Machine-learning estimates, not calculations

Crystal, Method, Remark, Result
hexagonal PtSn(10-10)/tetragonal WSi2(101) interface, ML-estimated r²SCAN+rVV10, -, ideal work of separation (W_sep) 2.28 J/m^2
Fm-3m La(111) on P-6m2 NbN(10-10), ML-estimated r²SCAN+rVV10, -, ideal work of separation (W_sep) 2.96 J/m^2
monoclinic Pd7Se2(001)/orthorhombic RuB2(110) interface, ML-estimated r²SCAN+rVV10, -, ideal work of separation (W_sep) 2.85 J/m^2
rock-salt TbTe(100)/orthorhombic Ba5Sb4(100) interface, ML-estimated r²SCAN+rVV10, this method failed a lab check: work of separation, ideal work of separation (W_sep) 0.81 J/m^2
monoclinic Pd7Se2(001)/cubic CeO2(110) interface, ML-estimated r²SCAN+rVV10, this method failed a lab check: work of separation, ideal work of separation (W_sep) 1.31 J/m^2
Fd-3m C(111) on Pn-3m Cu2O(110), ML-estimated r²SCAN+rVV10, -, ideal work of separation (W_sep) 1.25 J/m^2
Pnma MgB4(001) on Pnma GdAlO3(110), ML-estimated r²SCAN+rVV10, -, ideal work of separation (W_sep) 2.16 J/m^2
orthorhombic MgGeN2(100)/cubic CaS(100) interface, ML-estimated r²SCAN+rVV10, -, ideal work of separation (W_sep) 0.89 J/m^2
cubic RuAl(110)/tetragonal CuGaS2(101) interface, ML-estimated r²SCAN+rVV10, this method failed a lab check: work of separation, ideal work of separation (W_sep) 1.81 J/m^2
TaN(10-10) [P-6m2]/orthorhombic InI(111) interface, ML-estimated r²SCAN+rVV10, this method failed a lab check: work of separation, ideal work of separation (W_sep) 0.42 J/m^2
tetragonal Sn(100)/orthorhombic Li2PdO2(011) interface, ML-estimated r²SCAN+rVV10, this method failed a lab check: work of separation, ideal work of separation (W_sep) 0.57 J/m^2
monoclinic Pt5Se4(001)/hexagonal TaSi2(10-10) interface, ML-estimated r²SCAN+rVV10, -, ideal work of separation (W_sep) 2.57 J/m^2
Pnma Ru2Si(001) on I4/mmm Pt2Si(101), ML-estimated r²SCAN+rVV10, -, ideal work of separation (W_sep) 3.13 J/m^2
bcc Cs(100)/fcc Cu(100) interface, ML-estimated r²SCAN+rVV10, -, ideal work of separation (W_sep) 1.03 J/m^2
hexagonal ZnS(10-10)/tetragonal HfO2(001) interface, ML-estimated r²SCAN+rVV10, -, ideal work of separation (W_sep) 0.57 J/m^2
α-Pa(101)/hexagonal ZnO(11-20) interface, ML-estimated r²SCAN+rVV10, this method failed a lab check: work of separation, ideal work of separation (W_sep) 3.41 J/m^2
Be(0001)/Nb2C(0001), ML-estimated r²SCAN+rVV10, "this method has passed no lab check, and failed one on pairs that react", separation work 4.5 J/m^2
cubic LaNi2(100)/orthorhombic AlGaN2(010) [wurtzite (10-10)] interface, ML-estimated r²SCAN+rVV10, this method failed a lab check: work of separation, ideal work of separation (W_sep) 2.64 J/m^2
I4/m Ta4N5(100) on Pm-3m TmAu(100), ML-estimated r²SCAN+rVV10, -, ideal work of separation (W_sep) 3.29 J/m^2
hcp Lu(10-10)/bcc Nb(100) interface, ML-estimated r²SCAN+rVV10, -, ideal work of separation (W_sep) 3.25 J/m^2
β-Ta2N(0001)/CsCl-type NdHg(111) interface, ML-estimated r²SCAN+rVV10, -, ideal work of separation (W_sep) 3.32 J/m^2
tetragonal Zr2Ni(101)/fcc Ag(111) interface, ML-estimated r²SCAN+rVV10, -, ideal work of separation (W_sep) 2.6 J/m^2
P63/mmc Ti3Al(10-10) on Im-3m Na(110), ML-estimated r²SCAN+rVV10, -, ideal work of separation (W_sep) 1.23 J/m^2
hcp Tl(10-10)/TiSi2(001) [Cmcm] interface, ML-estimated r²SCAN+rVV10, -, ideal work of separation (W_sep) 1.06 J/m^2